# Machine-learning estimates for materials that may not exist (not calculations)

Ta5Mo4Ti in P4/mmm; ML-DFT-r2SCAN; shear modulus 66 GPa
InxAl1−xAs (x = 0.1875)/AlxGa1−xAs (x = 0.5) heterostructure, strained to InP (001); ML-HSE06 with spin–orbit coupling (remark: this method failed a lab check); electron barrier from the first layer into the second -0.05 eV
As2S3 in P21/c, Cr incorporated on the As sublattice; ML-r2SCAN+rVV10 with HSE06 band edges (remark: further charges may be stable); transition level above valence band (0/-1) 2.02 eV
Mn5Cu3 in P-4m2, (112) facet; ML-DFT-r2SCAN; work function 4.38 eV